# Output of a DFT surrogate

Within ML-r²SCAN+rVV10 shifted to the HSE06 gap, C$_{6}$H$_{16}$Cl$_{4}$N$_{2}$Pb (space group P2$_{1}$/c) is found to have an α at 589 nm (direct transitions only) of 0 per μm. Na$_{3}$HS (space group Pm$\bar{3}$m) was studied in ML-r²SCAN+rVV10 shifted to the HSE06 gap, where its α at 589 nm (direct transitions only) equals 0 per μm. Within ML-r²SCAN shifted to the HSE06 gap, K$_{3}$Al$_{3}$Si$_{2}$SnO$_{11}$ (space group R$\bar{3}$c) is found to have an α at 589 nm (direct transitions only) of 0 per μm. Within ML-r²SCAN+rVV10 shifted to the HSE06 gap, Sr$_{2}$BiInS$_{5}$ (space group Cmc2$_{1}$) is found to have an α at 589 nm (direct transitions only) of 0 per μm. Y$_{4}$Zr$_{3}$Sc$_{2}$O$_{15}$ (space group Pnma) was studied in ML-r²SCAN shifted to the HSE06 gap, where its α at 589 nm (direct transitions only) equals 0 per μm. Within ML-r²SCAN shifted to the HSE06 gap, RbLiN$_{2}$H$_{4}$S$_{2}$O$_{6}$ (space group P$\bar{1}$) is found to have an α at 589 nm (direct transitions only) of 0 per μm. TlBaAlF$_{6}$ (space group P312) was studied in ML-r²SCAN shifted to the HSE06 gap, where its α at 589 nm (direct transitions only) equals 0 per μm. Within ML-r²SCAN+rVV10 shifted to the HSE06 gap, SrCa$_{2}$Sn$_{3}$S$_{6}$ (space group C2/m) is found to have an α at 589 nm (direct transitions only) of 0 per μm. BiCdTe2Cl (space group C2/m) was studied in ML-r²SCAN shifted to the HSE06 gap with spin–orbit coupling, where its α at 589 nm (direct transitions only) equals 25 per μm. Within ML-r²SCAN shifted to the HSE06 gap, Gd$_{3}$BO$_{3}$N$_{2}$ (space group Pnma) is found to have an α at 589 nm (direct transitions only) of 0 per μm. RhSbSe (space group P2$_{1}$3) was studied in ML-r²SCAN+rVV10 shifted to the HSE06 gap, where its α at 589 nm (direct transitions only) equals 29 per μm. BiSO$_{4}$ (space group Cmmm) was studied in ML-r²SCAN+U shifted to the HSE06 gap, where its α at 589 nm (direct transitions only) equals 0 per μm. Within ML-r²SCAN+rVV10 shifted to the HSE06 gap, CeTl$_{2}$S$_{6}$ (space group P4$_{2}$/m) is found to have an α at 589 nm (direct transitions only) of 17 per μm. Within ML-r²SCAN+rVV10 shifted to the HSE06 gap, Mg$_{3}$W$_{4}$Se$_{8}$Br$_{6}$ (space group P312) is found to have an α at 589 nm (direct transitions only) of 1 per μm. Rb$_{5}$NaTl$_{12}$Br$_{9}$Cl$_{9}$ (space group P$\bar{1}$) was studied in ML-r²SCAN+rVV10 shifted to the HSE06 gap, where its α at 589 nm (direct transitions only) equals 0 per μm. Within ML-r²SCAN shifted to the HSE06 gap with spin–orbit coupling, Ca4ZrTiPIO10 (space group P21/c) is found to have an α at 589 nm (direct transitions only) of 0 per μm. LiCsTcBr$_{6}$ (space group P$\bar{3}$1c) was studied in ML-r²SCAN+rVV10 shifted to the HSE06 gap, where its α at 589 nm (direct transitions only) equals 0 per μm. Within ML-r²SCAN+rVV10 shifted to the HSE06 gap, As$_{14}$H$_{33}$C$_{14}$N$_{3}$O$_{8}$ (space group P$\bar{1}$) is found to have an α at 589 nm (direct transitions only) of 0 per μm. Ba$_{4}$PbCl$_{10}$ (space group I4/m) was studied in ML-r²SCAN+rVV10 shifted to the HSE06 gap, where its α at 589 nm (direct transitions only) equals 0 per μm. Within ML-r²SCAN+U shifted to the HSE06 gap, K$_{2}$FeV(PO$_{4}$)$_{2}$(OH)$_{2}$ (space group P$\bar{1}$) is found to have an α at 589 nm (direct transitions only) of 0 per μm. PdBi2F8 (space group C2/m) was studied in ML-r²SCAN shifted to the HSE06 gap with spin–orbit coupling, where its α at 589 nm (direct transitions only) equals 0 per μm. B$_{13}$H$_{12}$Cl$_{2}$FeN$_{3}$O$_{3}$ (space group P$\bar{1}$) was studied in ML-r²SCAN+rVV10 shifted to the HSE06 gap, where its α at 589 nm (direct transitions only) equals 0 per μm. Gd$_{4}$Si$_{3}$S$_{12}$ (space group R3c) was studied in ML-r²SCAN shifted to the HSE06 gap, where its α at 589 nm (direct transitions only) equals 0 per μm. K$_{2}$BaAsH (space group Cmcm) was studied in ML-r²SCAN shifted to the HSE06 gap, where its α at 589 nm (direct transitions only) equals 2 per μm. Within ML-r²SCAN+U shifted to the HSE06 gap, Ba$_{2}$YMoO$_{6}$ (space group Immm) is found to have an α at 589 nm (direct transitions only) of 0 per μm. Within ML-r²SCAN+rVV10 shifted to the HSE06 gap, Na$_{2}$Mn$_{4}$AlGaBr$_{12}$ (space group P$\bar{1}$) is found to have an α at 589 nm (direct transitions only) of 0 per μm. Within ML-r²SCAN shifted to the HSE06 gap, Na2BaW2O8 (space group R-3) is found to have an α at 589 nm (direct transitions only) of 0 per μm. LiMg3(HNbO4)2(NbO4) (space group C2/c) was studied in ML-r²SCAN shifted to the HSE06 gap, where its α at 589 nm (direct transitions only) equals 0 per μm. Within ML-r²SCAN+rVV10 shifted to the HSE06 gap, C12H10CsIAs2 (space group P-1) is found to have an α at 589 nm (direct transitions only) of 0 per μm. Within ML-r²SCAN+U shifted to the HSE06 gap, CrNi$_{3}$AsN$_{2}$O$_{12}$ (space group P2$_{1}$/m) is found to have an α at 589 nm (direct transitions only) of 0 per μm. Within ML-r²SCAN shifted to the HSE06 gap with spin–orbit coupling, BiSrO$_{2}$Br (space group C2/m) is found to have an α at 589 nm (direct transitions only) of 0 per μm. K$_{2}$UPu$_{2}$S$_{6}$ (space group C2/m) was studied in ML-r²SCAN+rVV10 shifted to the HSE06 gap, where its α at 589 nm (direct transitions only) equals 0 per μm.